Learned estimates of DFT results for possibly hypothetical materials:

Task: estimate the ML-r²SCAN result for Sc6Zn2Fe3Cu (P-3m1).
Answer: heat of formation -0.14 eV per atom

Q: What does ML-HSE06 + spin-orbit coupling give for the GaSb0.875As0.125/In0.875Al0.125As0.75Sb0.25 heterojunction grown on GaSb(001) (remark: this method failed a lab check)?
A: The valence band offset ΔEv (positive if lower in In0.875Al0.125As0.75Sb0.25) is 0.37 eV.